Calculated results with some random noise added

approximate HSE06 gives the (Ca_Hf–Lu_Hf) defect complex in monoclinic HfO2 a binding energy (positive if they attract) (Fermi level at mid-gap) of 0.01 eV.